Machine-learning estimates, not calculations

* kesterite Cu₂ZnSnS₄ (001)/orthorhombic TlAgTe (100): estimated r2SCAN+rVV10 ideal work of separation (W_sep) 0.95 J m⁻²
* hexagonal Zn (0001)/triclinic Ca₂V₂O₇ (100): estimated r2SCAN+rVV10 (remark: this method failed a lab check: work of separation) ideal work of separation (W_sep) 0.75 J m⁻²
* fcc Cu (111)/cubic Ba₃SnO (111): estimated r2SCAN+rVV10 ideal work of separation (W_sep) 1.93 J m⁻²
* orthorhombic Cs₂Se₃ (010)/cubic C (100): estimated r2SCAN+rVV10 ideal work of separation (W_sep) 0.72 J m⁻²
* Pm-3m ZrIr3(111) on Pnma Ni2Ge(001): estimated r2SCAN+rVV10 ideal work of separation (W_sep) 4.33 J m⁻²
* Fm-3m KCl(100) on R-3m NaScO2(10-14): estimated r2SCAN+rVV10 ideal work of separation (W_sep) 0.34 J m⁻²
* Pm-3m MgAu(110) on Pnma Ca3AsN(100): estimated r2SCAN+rVV10 (remark: this method failed a lab check: work of separation) ideal work of separation (W_sep) 0.99 J m⁻²
* cubic LaCd (110)/cubic MgAu (110): estimated r2SCAN+rVV10 ideal work of separation (W_sep) 1.78 J m⁻²
* cubic ScPdSb (110)/tetragonal AuI (001): estimated r2SCAN+rVV10 ideal work of separation (W_sep) 0.69 J m⁻²
* P3221 SiO2(01-11) on I41/amd CaCrO4(100): estimated r2SCAN+rVV10 ideal work of separation (W_sep) 1.28 J m⁻²
* cubic YSb (100)/trigonal Te (10-10): estimated r2SCAN+rVV10 (remark: this method failed a lab check: work of separation) ideal work of separation (W_sep) 0.57 J m⁻²
* α-V₂C (111)/orthorhombic Ca₂SnO₄ (111): estimated r2SCAN+rVV10 (remark: this method failed a lab check: work of separation) ideal work of separation (W_sep) 2.72 J m⁻²
* Pm-3m YZn(111) on R-3m PdCoO2(01-12): estimated r2SCAN+rVV10 ideal work of separation (W_sep) 2.98 J m⁻²
* Ta (110) bonded to Si-ended W5Si3-type Mo₅Si₃ (110): estimated r2SCAN+rVV10 (remark: this method has passed no lab check, and failed one on pairs that react) separation work 4.51 J m⁻²
* Fd-3m Mg2GeO4(110) on F-43m TiCoSb(110): estimated r2SCAN+rVV10 ideal work of separation (W_sep) 2.32 J m⁻²
* hexagonal Ti₃Se₄ (10-10)/trigonal Li₂CeP₂ (0001): estimated r2SCAN+rVV10 (remark: this method failed a lab check: work of separation) ideal work of separation (W_sep) 1 J m⁻²
* P-4m2 AlInP2(100) [zincblende (110)] on I4/mmm Bi2O2Se(103): estimated r2SCAN+rVV10 ideal work of separation (W_sep) 0.97 J m⁻²
* P213 CoSi(110) on Pna21 BiInO3(010): estimated r2SCAN+rVV10 (remark: this method failed a lab check: work of separation) ideal work of separation (W_sep) 2.04 J m⁻²
* monoclinic Pd₇Se₂ (001)/tetragonal Ga₂AsP (100) [zincblende (110)]: estimated r2SCAN+rVV10 (remark: this method failed a lab check: work of separation) ideal work of separation (W_sep) 1.73 J m⁻²
* P63/mmc Be(0001) on Imma Zn2SnO4(011) [spinel (111)]: estimated r2SCAN+rVV10 (remark: this method failed a lab check: work of separation) ideal work of separation (W_sep) 3.06 J m⁻²
* cubic Mo₃Si (100)/tetragonal Fe₂B (101): estimated r2SCAN+rVV10 ideal work of separation (W_sep) 4.06 J m⁻²
* tetragonal SrNb₄O₆ (001)/hexagonal WC (10-10): estimated r2SCAN+rVV10 ideal work of separation (W_sep) 2.93 J m⁻²
* Cmcm TaB(010) on Pa-3 MgSe2(110): estimated r2SCAN+rVV10 (remark: this method failed a lab check: work of separation) ideal work of separation (W_sep) 3.35 J m⁻²
* Pm-3m NdB6(111) on Pm-3m YPt3(100): estimated r2SCAN+rVV10 ideal work of separation (W_sep) 3.25 J m⁻²